Learned estimates of DFT results for materials that may not exist.

| crystal | symmetry | functional | remark | result |
|---|---|---|---|---|
| Fd-3m MgCu2(100) on Fm-3m Au(100), fit 3 | - | ML-r²SCAN+rVV10 | this method failed a lab check | work of separation W_sep 3.0 J m⁻² |
| orthorhombic Ni5RhZn6 | No. 65 | ML-DFT-r2SCAN | - | bare plasma frequency ω_pl 5.2 eV |
| celecoxib form III (C17H14F3N3O2S) | - | ML-DFT-HSE06 | - | high-frequency dielectric constant ε_∞ 2.8 |
| Sr3CaAu2 | C2/m | ML-DFT-r2SCAN | - | estimated energy gap 0.0 eV |